ML-DFT-HSE06 gives a Sb vacancy in Bi1 Ca2 Cs2 Sb1 [#99] (remark: further charges may be stable) a trap level E_t − E_v (0/-1) of 2.04 eV.
ML-DFT-HSE06 predicts that Se on I's site in DyBi2O4I [P4/mmm] (remark: further charges may be stable; 4f levels left out) has a trap level E_t − E_v (0/-1) of 0.85 eV.
ML-r²SCAN with HSE06 band edges gives Li incorporated on the Zn sublattice in Ba2 N2 Zn1 [#139] (remark: further charges may be stable) a trap level E_t − E_v (0/-1) of 0.20 eV.
ML-DFT-HSE06 gives C on N's site in MoN2 [P63/mmc] (remark: further charges may be stable) a trap level E_t − E_v (0/-1) of 0.00 eV.
ML-r²SCAN with HSE06 band edges predicts that N incorporated on the O sublattice in Mg2 O4 Si1 [#74] (remark: further charges may be stable) has a trap level E_t − E_v (0/-1) of 3.03 eV.
ML-DFT-HSE06 gives Ti incorporated on the Mo sublattice in Al2 Mo1 O6 [#136] (remark: further charges may be stable) a trap level E_t − E_v (0/-1) of 0.33 eV.
ML-r²SCAN with HSE06 band edges predicts that Te incorporated on the O sublattice in Lu1 O4 V1 [#141] (remark: further charges may be stable) has a trap level E_t − E_v (0/-1) of 3.98 eV.
ML-r²SCAN with HSE06 band edges predicts that Mn on Al's site in AlNbO4 [C2/m] (remark: further charges may be stable) has a trap level E_t − E_v (0/-1) of 3.48 eV.
ML-DD-RSH-CAM predicts that interstitial Zn in Ag2Zn2O5 [P42mc] (remark: further charges may be stable) has a trap level E_t − E_v (0/-1) of 2.49 eV.
ML-r²SCAN+rVV10 with HSE06 band edges gives V on Bi's site in Bi2Se2S [R3m] (remark: further charges may be stable) a trap level E_t − E_v (0/-1) of 0.90 eV.
ML-r²SCAN with HSE06 band edges gives interstitial O in Ni5Rh2O8 [P-1] (remark: further charges may be stable) a trap level E_t − E_v (0/-1) of 1.70 eV.
ML-r²SCAN with HSE06 band edges predicts that In incorporated on the Sn sublattice in O4 Sn2 Ti1 [#135] (remark: further charges may be stable) has a trap level E_t − E_v (0/-1) of 0.86 eV.